The following values are all machine-learning estimates of the named functional's results, rather than calculations or measurements. Some random noise has been added.

ML-r2SCAN best-site segregation energy for the Tl (hcp)/SiGe(001) interface with one B atom in place of a host Si atom (remark: an idealized interface): -0.18 eV.
ML-r2SCAN segregation energy (minimum dopant energy over interface sites minus its energy within the semiconductor) for one Ti atom in an interstitial position at the plane of contact between amorphous Hf0.7Al0.3O1.59N0.18 and SiGe(001) (remark: an idealized interface; a learned potential made the glass): -0.7 eV.
With exchange and correlation described by ML-r2SCAN, the interfacial segregation energy for the amorphous TaYO4/Si(001) heterointerface hosting the Ti interstitial (remark: an idealized interface; a learned potential made the glass) is about -0.17 eV.
For the dopant segregation energy (positive if the dopant prefers the semiconductor interior to every interface site) of C on the Si sublattice at the interface between Nb6C5 and Si(111) (remark: an idealized interface), ML-r2SCAN yields -1.55 eV.
Note on B on the Si sublattice at the boundary between Si(001) and a film of ZrGe (remark: an idealized interface): interface segregation energy with ML-r2SCAN is -0.96 eV.
Method: ML-r2SCAN; property: dopant segregation energy (best interface site relative to the semiconductor interior, negative if the interface is preferred); structure: NiP on Si(110) with an extra Cl atom between lattice sites at the interface (remark: an idealized interface); value: -1.5 eV.
Within ML-r2SCAN, the energy of segregation (dopant at the optimal interface site minus dopant in the semiconductor) for a substitutional In atom at the interface that Si(001) forms with amorphous Ta0.7Ga0.3O2.2 (remark: an idealized interface; a learned potential made the glass) comes to 0.1 eV.
The ML-r2SCAN value of the interface segregation energy for one Mg atom in place of a host Ge atom at the plane of contact between TiSi (FeB type) and Ge(110) (remark: an idealized interface) is -1.2 eV.
The segregation energy (dopant energy at the best interface site minus that inside the semiconductor) for one Co atom in an interstitial position placed at the NiSi2 (fluorite type)-on-SiGe(001) interface (remark: an idealized interface), according to ML-r2SCAN, is about -2.2 eV.
Applied to substitutional Ga at the amorphous Ho2Si2O7/Si(001) interface (remark: an idealized interface; a learned potential made the glass), ML-r2SCAN gives the segregation energy as 0.07 eV.
For the interfacial segregation energy for interstitial N at the interface between amorphous Sc0.6La0.4O1.5 and Si(001) (remark: an idealized interface; a learned potential made the glass), the ML-r2SCAN value is -1.06 eV.
For reference, the ML-r2SCAN segregation energy (final minus initial energy as the dopant leaves the semiconductor interior for the best interface site) for an extra Li atom between lattice sites at the Si(111) face beneath a layer of HfGe (remark: an idealized interface) is about -0.09 eV.
The table lists the ML-r2SCAN interfacial segregation energy (energy at the preferred interface site, taking the semiconductor interior as zero) for Cr at an interstitial site at the buried interface of Pb-covered Si(111) (remark: an idealized interface) as -0.85 eV.
In this work, the segregation energy for the Ag_i defect at the boundary between SiGe(001) and a film of amorphous Dy0.9Si0.1O1.55 (remark: an idealized interface; a learned potential made the glass) at the ML-r2SCAN level is about -1.80 eV.
Modelling an interface between VNi2Ga and SiGe(110) containing the Mn interstitial (remark: an idealized interface) with ML-r2SCAN, one finds that the segregation energy (energy change on moving the dopant from inside the semiconductor to its most stable interface site) is about -1.77 eV.
What does ML-r2SCAN give for the segregation energy (negative when the best interface site is more stable than a site inside the semiconductor) of the P-on-Si substitution sitting between the Tm film and the SiGe(001) surface (remark: an idealized interface)? -1.81 eV.
Density functional theory with ML-r2SCAN puts the interface segregation energy (referenced to the dopant inside the semiconductor, negative if the best interface site attracts it) for one Se atom in place of a host Si atom located at the Si(111)/Mo boundary (remark: an idealized interface) at -1.9 eV.
